At the ML-r2SCAN meta-GGA level, a (011)-oriented surface of LaScC<sub>2</sub> (lanthanum scandium carbide) (P-1) shows an E<sub>vac</sub> − E<sub>F</sub> of 2.36 eV. At the ML-r2SCAN meta-GGA level, a (221)-oriented surface of RhBi<sub>4</sub> intermetallic (P4/nbm) shows an E<sub>vac</sub> − E<sub>F</sub> of 4.01 eV. According to ML-r2SCAN meta-GGA, the (3-1-21) surface of Hf3Se4 (R-3) has an E<sub>vac</sub> − E<sub>F</sub> of 3.95 eV. According to ML-r2SCAN meta-GGA, a (11-20)-oriented surface of Sc<sub>3</sub>Pd<sub>4</sub>Ga intermetallic (R-3m) has an E<sub>vac</sub> − E<sub>F</sub> of 3.76 eV.